Machine-learning estimates, not calculations

* monoclinic HfO2, defect pair of an arsenic substitutional on hafnium and a lutetium substitutional on hafnium (AsHf–LuHf): ML-estimated HSE06 (remark: shallow levels aren't counted) (+/0) donor level above the valence band 0.47 eV
* wurtzite ZnO in P6_3mc, defect pair of a chlorine substitutional on oxygen and interstitial nitrogen (Cl_O–N_i): surrogate HSE06 (remark: shallow levels aren't counted) (+/0) donor level above the valence band 0.89 eV
* bulk 2H-MoS2 in P6_3/mmc, diffusion of interstitial tungsten, singly positive: estimated HSE06 migration barrier 1.48 eV
* 4H-SiC, defect pair of a germanium substitutional on silicon and a palladium substitutional on silicon (GeSi–PdSi): ML-predicted HSE06 (remark: shallow levels aren't counted) (-/2-) double acceptor level above the valence band 2.42 eV
* hexagonal La2O3 in P-3m1, Sr on La's site next to interstitial Ni: ML-estimated HSE06 (remark: shallow levels aren't counted) (2+/+) double donor level below the conduction band 4.23 eV
* monoclinic ZnGaInO4 in P2/m, gallium–indium divacancy (VGa–VIn), an ordered alloy: surrogate HSE06 (remark: shallow levels aren't counted) (3-/6-) transition level below the conduction band 0.42 eV
* wurtzite GaN in P6_3mc, defect pair of a hafnium substitutional on gallium and interstitial hydrogen (Hf_Ga–H_i): ML-predicted HSE06 Eb for (Hf_Ga-H_i)²⁺ from Hf_Ga⁺ + H_i⁺ (energy released on pairing) -0.27 eV
* monoclinic ZrO2 in P2_1/c, defect pair of a lanthanum substitutional on zirconium and a sulfur substitutional on oxygen (LaZr–SO): ML-HSE06 (remark: shallow levels aren't counted) (-/2-) double acceptor level above the valence band 5.2 eV
* Si in Fd-3m, Li migration by the vacancy mechanism, diamond-cubic, on Si's site, paired with a vacancy of Si, charge -1: estimated HSE06 migration barrier 1.77 eV
* C in Fd-3m, Be on C's site next to In on C's site: ML-estimated HSE06 Eb for Fermi level at the valence band maximum (energy released on pairing) 6.21 eV
* beta-Ga2O3 in C2/m, As on Ga's site next to Ca on Ga's site: estimated HSE06 Eb for (As_Ga-Ca_Ga)⁻ from As_Ga⁰ + Ca_Ga⁻ (energy released on pairing) 0.2 eV
* beta-Si3N4, defect pair of a bromine substitutional on nitrogen and a hafnium substitutional on silicon (BrN–HfSi): ML-predicted HSE06 (remark: shallow levels aren't counted) (2+/+) double donor level above the valence band 2.99 eV
* cubic BN, defect pair of a zirconium substitutional on boron and interstitial copper (Zr_B–Cu_i): ML-HSE06 (remark: shallow levels aren't counted) (2+/+) double donor level above the valence band 3.45 eV
* cubic GaAs, defect pair of a carbon substitutional on gallium and an indium substitutional on gallium (CGa–InGa): ML-predicted HSE06 Eb for (C_Ga-In_Ga)⁻ from C_Ga⁻ + In_Ga⁰ (energy released on pairing) 0.2 eV
* wurtzite AlN in P6_3mc, defect pair of a calcium substitutional on aluminum and a phosphorus substitutional on nitrogen (CaAl–PN): ML-estimated HSE06 (remark: shallow levels aren't counted) (4+/3+) transition level above the valence band 0.63 eV
* sphalerite ZnSe, defect pair of a hafnium substitutional on zinc and interstitial chromium (Hf_Zn–Cr_i): ML-estimated HSE06 Eb for (Hf_Zn-Cr_i)⁺ from Hf_Zn⁺ + Cr_i⁰ (energy released on pairing) 0.54 eV
* zinc-blende GaP in F-43m, defect pair of a silicon substitutional on gallium and interstitial beryllium (Si_Ga–Be_i): ML-HSE06 Eb for Fermi level at the valence band maximum (energy released on pairing) -0.87 eV
* HfSiO4 in I41/amd, Al on Si's site next to Re on Si's site: ML-predicted HSE06 (remark: shallow levels aren't counted) (3-/4-) transition level below the conduction band 0.27 eV
* monoclinic ordered Hf0.5Zr0.5O2 in Pc, defect pair of an iodine substitutional on oxygen and a titanium substitutional on hafnium (IO–TiHf), an ordered alloy: estimated HSE06 (remark: shallow levels aren't counted) (5+/3+) transition level below the conduction band 4.97 eV
* diamond-cubic Ge in Fd-3m, defect pair of a germanium vacancy and interstitial copper (V_Ge–Cu_i): ML-HSE06 Eb for (V_Ge-Cu_i)²⁻ from V_Ge³⁻ + Cu_i⁺ (energy released on pairing) 1.54 eV
* zinc-blende GaSb, defect pair of a niobium substitutional on gallium and a scandium substitutional on gallium (NbGa–ScGa): ML-predicted HSE06 Eb for (Nb_Ga-Sc_Ga)⁰ from Nb_Ga⁰ + Sc_Ga⁰ (energy released on pairing) 0.04 eV
* cubic In2O3, defect pair of a carbon substitutional on oxygen and interstitial iron (C_O–Fe_i): ML-HSE06 Eb for (C_O-Fe_i)⁴⁺ from C_O⁴⁺ + Fe_i⁰ (energy released on pairing) 0.2 eV
* SrTiO3 in I4/mcm, Ni migration by the interstitial mechanism, tetragonal, charge 0: surrogate r2SCAN migration barrier 1.31 eV
* CuAu-I ordered In0.5Ga0.5As, defect pair of a cadmium substitutional on indium and a rhenium substitutional on indium (CdIn–ReIn), an ordered alloy: surrogate HSE06 Eb for (Cd_In-Re_In)⁺ from Cd_In⁻ + Re_In²⁺ (energy released on pairing) 0.49 eV